Neural-network predictions for possibly hypothetical materials:

We ran ML-r²SCAN+rVV10 on a neutral Ag vacancy in Cs6Ag3Ta2SbSe12 (C2/c) (Ag-rich) and found that its E_form is 1.23 eV.
We ran ML-HSE06 hybrid DFT on Pt2Al3Au3 (Immm) and found that its estimated band-gap energy is 0.00 eV.
When a (0001)-oriented YbAuSb surface (P6_3mc) is calculated with ML-r²SCAN+rVV10, the WF is 3.00 eV.
We ran ML-r2SCAN meta-GGA on Mg2CdHg3O6 (P-1) (remark: without LO-TO splitting) and found that its top zone-centre optical mode is 666 cm^-1.